Task: estimate the ML-r²SCAN result for amorphous GeAlON (29.9 at.% Ge, 5.7 at.% Al, 56.7 at.% O and 7.7 at.% N) (remark: a learned potential made the glass).
Answer: estimated bandgap with tail states 3.05 eV

Q: What does ML-HSE give for amorphous Si32Sb32Te36 (remark: a learned potential made the glass)?
A: The estimated E_g (without band tails) is 1.38 eV.

Q: What does ML-HSE give for amorphous germanium tantalum oxide (Ta/(Ge+Ta) = 0.49) (remark: a learned potential made the glass)?
A: The estimated bandgap with tail states is 4.83 eV.

Task: estimate the ML-HSE result for amorphous As–Se–S (23 at.% As, 30 at.% Se and 47 at.% S) (remark: a learned potential made the glass).
Answer: estimated E_g (without band tails) 2.52 eV

Q: What does ML-HSE give for amorphous Mg64Ge36 oxynitride with 39% N (remark: a learned potential made the glass)?
A: The estimated bandgap with tail states is 3.41 eV.

Q: What does ML-r²SCAN give for amorphous Si-Te-O (cation ratio Si:Te = 80:20) (remark: a learned potential made the glass)?
A: The estimated bandgap with tail states is 3.53 eV.

Q: What does ML-r2SCAN+D3 give for amorphous As–Sb–Te (32 at.% As, 27 at.% Sb and 41 at.% Te) (remark: a learned potential made the glass)?
A: The estimated E_g (without band tails) is 0.98 eV.

Task: estimate the ML-HSE result for amorphous Ge–As–Se (30 at.% Ge, 15 at.% As and 55 at.% Se) (remark: a learned potential made the glass).
Answer: estimated E_g (without band tails) 2.02 eV

Q: What does ML-HSE give for amorphous As–Sb–Te–S (3 at.% As, 24 at.% Sb, 46 at.% Te and 27 at.% S) (remark: a learned potential made the glass)?
A: The estimated E_g (without band tails) is 1.35 eV.

Task: estimate the ML-r²SCAN result for amorphous SiLaScON (18.9 at.% Si, 13.7 at.% La, 4.4 at.% Sc, 59.2 at.% O and 3.8 at.% N) (remark: a learned potential made the glass).
Answer: estimated bandgap with tail states 3.98 eV

Task: estimate the ML-r²SCAN result for amorphous Ga62La31Sr7 oxynitride with 17% N (remark: a learned potential made the glass).
Answer: estimated bandgap with tail states 2.89 eV

Q: What does ML-r²SCAN give for amorphous SiAlON (21.9 at.% Si, 17.2 at.% Al, 43.9 at.% O and 17.1 at.% N) (remark: a learned potential made the glass)?
A: The estimated bandgap with tail states is 3.64 eV.

Task: estimate the ML-r²SCAN result for amorphous Si78Sr22 oxide (remark: a learned potential made the glass).
Answer: estimated bandgap with tail states 4.33 eV

Q: What does ML-HSE give for amorphous Ge–Se–S (23 at.% Ge, 72 at.% Se and 5 at.% S) (remark: a learned potential made the glass)?
A: The estimated E_g (without band tails) is 2.44 eV.

Task: estimate the ML-r²SCAN result for amorphous Sc46Y31Al23 oxynitride with 29% N (remark: a learned potential made the glass).
Answer: estimated bandgap with tail states 2.97 eV

Q: What does ML-r2SCAN+D3 give for amorphous Ge–Sb–Te–Se (48 at.% Ge, 13 at.% Sb, 12 at.% Te and 27 at.% Se) (remark: a learned potential made the glass)?
A: The estimated E_g (without band tails) is 1.13 eV.